Estimated by a model fitted to DFT

Q: What does estimated HSE06 give for C on Si's site next to Se on C's site in 4H-SiC (P63mc) (remark: shallow levels aren't counted)?
A: The +1/0 charge-state transition energy above the VBM is 2.3 eV.

Task: estimate the surrogate HSE06 result for the nearest-neighbour pair of the Cl_O substitutional defect and Sc substituting for Al in α-Al2O3 (R-3c).
Answer: binding energy (attraction positive) for Cl_O(+1) + Sc_Al(0) → Cl_O–Sc_Al(+1) 0.27 eV